Machine-learning estimates, not calculations

formula, symmetry, case, theory, remark, result
monoclinic HfO2, -, Sc_Hf–Cr_i complex, surrogate DFT-HSE06, shallow levels aren't counted, transition level above valence band (+3/+2) 1.38 eV
alpha-Al2O3, R-3c, Y on Al's site next to interstitial Be, ML-DFT-HSE06, shallow levels aren't counted, transition level above valence band (+2/0) 5.77 eV
monoclinic ZrO2, P21/c, Cl on O's site next to Re on Zr's site, ML-DFT-HSE06, shallow levels aren't counted, transition level above valence band (-1/-2) 4.84 eV
zinc-blende SiC, -, Al_C–Al_Si complex, ML-estimated DFT-HSE06, shallow levels aren't counted, transition level above valence band (+2/+1) 0.09 eV